Machine-learning estimates, not calculations

{"formula": "Cmc21 Sr2Nb2O7(010) on F-43m VFeSb(110)", "xc": "ML-r2SCAN+rVV10", "work of separation [J/m²]": 1.22}
{"formula": "YCu5(10-10) (P6/mmm) on SrCaGe(001) (Pnma)", "xc": "ML-r2SCAN+rVV10", "remark": "this method failed a lab check: work of separation", "work of separation [J/m²]": 1.7}
{"formula": "Co2MnSn(100) (Fm-3m) on Zr(0001) (P6_3/mmc)", "xc": "ML-r2SCAN+rVV10", "work of separation [J/m²]": 4.66}
{"formula": "Be(10-11) (P6_3/mmc) on YZn(110) (Pm-3m)", "xc": "ML-r2SCAN+rVV10", "work of separation [J/m²]": 2.62}
{"formula": "Sc3InN(100) (Pm-3m) on MnPS3(001) (C2/m)", "xc": "ML-r2SCAN+rVV10", "remark": "this method failed a lab check: work of separation", "work of separation [J/m²]": 2.17}
{"formula": "Ta2C(01-11) (P-3m1) on MoP2(111) (Cmc2_1)", "xc": "ML-r2SCAN+rVV10", "work of separation [J/m²]": 3.36}
{"formula": "NdMg2(110) (Fd-3m) on Mo3B2(100) (P4/mbm)", "xc": "ML-r2SCAN+rVV10", "work of separation [J/m²]": 3.32}
{"formula": "Bi(0001)–LiYF4(112) interface", "xc": "ML-r2SCAN+rVV10", "remark": "this method failed a lab check: a work of adhesion's change between two substrates", "work of separation [J/m²]": 0.22}
{"formula": "Ni3P(101) (I-4) on RbBr(110) (Fm-3m)", "xc": "ML-r2SCAN+rVV10", "remark": "this method failed a lab check: work of separation", "work of separation [J/m²]": 0.51}
{"formula": "SrPd2(100) (Fd-3m) on Pt(100) (Fm-3m)", "xc": "ML-r2SCAN+rVV10", "work of separation [J/m²]": 3.57}
{"formula": "Pm-3m BaSnO3(110) on R-3m NaInSe2(01-12)", "xc": "ML-r2SCAN+rVV10", "work of separation [J/m²]": 0.71}
{"formula": "Pd3S(001) (Cmcm) on CaGeN2(100) (I-42d)", "xc": "ML-r2SCAN+rVV10", "remark": "this method failed a lab check: work of separation", "work of separation [J/m²]": 2.22}
{"formula": "HfRu(110) (Pm-3m) on MgAl2C2(0001) (P-3m1)", "xc": "ML-r2SCAN+rVV10", "remark": "this method failed a lab check: work of separation", "work of separation [J/m²]": 2.48}
{"formula": "Gd2BiO2(101) (I4/mmm) on NbIr(110) (P4/mmm)", "xc": "ML-r2SCAN+rVV10", "work of separation [J/m²]": 2.63}
{"formula": "Nb5Ge3(110) (I4/mcm) on LaH2(110) (Fm-3m)", "xc": "ML-r2SCAN+rVV10", "work of separation [J/m²]": 1.82}
{"formula": "Ta(110) (Im-3m) on W2C(101) (Pbcn)", "xc": "ML-r2SCAN+rVV10", "work of separation [J/m²]": 5.13}